{"formula": "Na0.5K0.5NbO3/CaHfO3 heterostructure on PbSnO3(001)", "xc": "an ML model of a dielectric-dependent hybrid+SOC", "remark": "this method failed a lab check", "valence band discontinuity ΔEv (positive if higher in K0.5Na0.5NbO3) [eV]": 0.7}
{"formula": "Cu3Ba gate on amorphous Al2O3", "xc": "ML-r²SCAN", "remark": "a learned potential made the glass; this method failed a lab check", "effective metal work function [eV]": 3.3}
{"formula": "LiPtCl3", "sg": "R3m", "xc": "ML-r²SCAN and r²SCAN+rVV10", "clamped-ion dielectric permittivity ε(∞)": 3.9}
{"formula": "Tl4As4Se9", "sg": "P21/c", "xc": "ML-r²SCAN+rVV10", "hole effective mass mh* [m_0]": 1.6}